Values estimated by a neural network for known or invented materials.

* HfMnSi in P-3m1: ML-DFT (r2SCAN) interband part of Im ε(ω) at a photon energy of 3 eV 14.1
* NiBi2 in P21/c: ML-r²SCAN+rVV10 percentage of solar radiation absorbed by an opaque slab 35.7 %
* Cd2Si2As3P in C2: ML-DFT (r2SCAN) largest shear piezoelectric strain coefficient 3.33 pC/N
* HoOCl in Pmmn, (001) surface: ML-DFT (r2SCAN) isotropic surface stress f (tensile positive) 0.20 N/m
* Sr2Co3PtSb4 in P-4m2: ML-DFT (r2SCAN) ρλ along the worst axis 54 ×10⁻¹⁶ Ω m²
* CaZr2TiC in P4/mmm: ML-DFT (r2SCAN) longitudinal wave speed cL 6.40 km s⁻¹
* Y2Zn25Ru3SeS24 in R3m: ML-DFT (r2SCAN) TD 353 K
* Sr2AgBa2FeO6 in Pnc2: ML-r²SCAN+U energy of the lowest non-ferromagnetic order relative to the ferromagnetic state -111 meV per magnetic atom
* Y3NiIn3Ga2 in P-62m: ML-DFT (r2SCAN) reflectance at the local minimum of the reflection spectrum 48.6 %
* LuCu3S3 in R-3: ML-DFT (r2SCAN) mh* (ab plane) 0.62 m₀
* MnGeBi8Te14 in P-3m1: ML-r²SCAN+rVV10 TD 169 K
* In8Ga15TeRh7O48 in P2/m: ML-DFT (r2SCAN) mass per unit volume 6.70 g/cm³